# Values estimated by a neural network (not simulated directly)

Crystal; Space group; System; Functional; Remark; Result
Pd4Pt3Si; R32; -; ML-HSE06; -; predicted band gap Eg 0.00 eV
Mo2SiO7; P-1; -; ML-r2SCAN and r2SCAN+rVV10; -; ε∞ 6.11
CoSnSi2P5; Pbca; -; ML-r2SCAN+rVV10; -; formation energy from the elements -0.24 eV atom⁻¹
ZnB2TeS3; P1; -; ML-r2SCAN and r2SCAN+rVV10; -; ε∞ 6.93
amorphous SiO2/HfO2 with a mixed-oxide dipole layer (75% Th, 25% Lu); -; -; ML-r2SCAN; "a learned potential made the glass; this method failed a lab check; the HfO2 is largely crystalline"; ΔVt -0.329 V
Pm-3m ScAl3(110) on top of Fm-3m KBr(100); -; -; ML-r2SCAN+rVV10; this method failed a lab check; work of separation 0.44 J/m²
glaserite-type Cs3NaMo2O8 (01-12) surface; -; -; ML-r2SCAN+rVV10; -; specific surface energy 0.35 J/m²
Li4AgC4N3O4; I4/mmm; -; ML-r2SCAN; -; ε∞ 2.80
BaMnTaN3; P21; -; ML-HSE06; -; predicted band gap Eg 2.59 eV
Sc4Nb4F27; I4/mmm; -; ML-r2SCAN+U; -; formation energy from the elements -3.68 eV atom⁻¹
Sr3Ti2O7; I4/mmm; Sr migration by the interstitial mechanism, charge: 2, path: the easiest; ML-r2SCAN on a learned potential's paths; -; migration energy barrier 1.23 eV
orthorhombic antiperovskite Ba3SiO; -; -; ML-r2SCAN; -; high-frequency dielectric constant ε∞ (r2SCAN) 13.7
La2Ni7Ge; P-4m2; -; ML-r2SCAN; -; Drude plasma frequency 2.67 eV
CsScAs2S6; P312; -; ML-r2SCAN+rVV10; -; modulus of elasticity in shear 9.2 GPa
Cs2Br; P63/mmc; (10-13) surface; ML-r2SCAN; -; work function 1.85 eV
Sr2MgPd2 (0 0 1) surface; Immm; -; ML-r2SCAN; -; work function 2.18 eV